These calculated values have been blurred a little, so none is exact.

The entry for Fm-3m NiSi2(110) on F-43m BN(110) (remark: this method failed a lab check: a barrier's change between two metals on one substrate) records the approximate r2SCAN+rVV10 with HSE06 band edges Schottky barrier to the conduction band as about 2.00 eV.
For a trigonal SnS2(0001)/orthorhombic AlInN2(010) [wurtzite (10-10)] junction, the approximate r2SCAN+rVV10 work of separation (WoS) is 0.27 J m⁻².
We report the approximate PBE0 binding energy E_b (C_{O}^{+} + Y_{Hf}^{-} → (C_{O}–Y_{Hf})^{0}, positive if bound) for C on O's site next to Y on Hf's site in HfO2 (Pca21) as 0.41 eV.
At the approximate r2SCAN (VASP, relaxed, k points: 4) level, the dopant segregation energy referenced to the bulk for S for Si in plane 1 (site 1, with 2 Ge and 2 Si as neighbours) at a contact of amorphous Ti0.50(Si,Ge)0.50 on Si0.5Ge0.5, sample 11 is -1.54 eV.
Using approximate r2SCAN+rVV10 with HSE06 band edges, we find that the conduction band offset E_c(BaBiO3) − E_c(RuSb2) for C2/m BaBiO3(010) on Pnnm RuSb2(110) is about -0.14 eV.
The approximate DFT-r2SCAN result for the transition level ε(+/-) measured from the VBM of P on Si's site next to a vacancy of O in HfSiO4 (I41/amd) is about 5.18 eV.
The approximate r2SCAN+rVV10 with HSE06 band edges result for the valence band offset E_v(BaTiO3) − E_v(BeO) of a tetragonal BaTiO3(210)/hexagonal BeO(10-10) junction is about 1.35 eV.
Note on the interface of In0.75Al0.25P with InAs0.6875P0.3125 (substrate: InP(001)): conduction band offset E_c(InAs0.6875P0.3125) − E_c(In0.75Al0.25P) with approximate HSE06 + SOC is -0.82 eV.
The binding energy E_b (B_{C}^{-} + P_{Si}^{+} → (B_{C}–P_{Si})^{0}, positive if bound) for a B–P defect pair (BC–PSi) in 4H-SiC, according to approximate DFT-HSE06, is about 0.96 eV.
Property: per-defect segregation energy; system: a Σ11(332) grain boundary in Mo with a vacancy at its most open atomic site; approximate r2SCAN (Ansatz, on a learned potential's structure, mesh ang: 32) value: -3.2 eV.
Approximate DFT-HSE06 puts the interface segregation energy E_seg with respect to bulk Ge for gallium substituted for germanium or silicon at the interface of Ge grown on Si(110) (impurity sheet density 1.59×10¹⁴ cm⁻²) at 0.05 eV.
Checked the approximate r2SCAN+rVV10 with HSE06 band edges valence band offset E_v(WSi2N4) − E_v(YOBr) for monolayer YOBr stacked on monolayer WSi2N4 (remark: this method failed a lab check: barrier for holes) and got about 2.18 eV.
At the approximate DFT-r2SCAN level, the lowest calculated energy vs. the NN pair (charge +3, separation 3.61 Å) for an As–O defect pair (AsSi–OC) in 4H-SiC is -0.94 eV.
The approximate DFT-HSE06 transition level ε(-/3-) measured from the VBM for a N–Sr defect pair (NO–SrZr) in monoclinic ZrO2 is 2.02 eV.
Note on the interface between crystalline NbTiC2 and amorphous HfO2 (remark: a learned potential made the glass): W_sep (unrelaxed) with approximate DFT-r2SCAN is about 1.50 J m⁻².
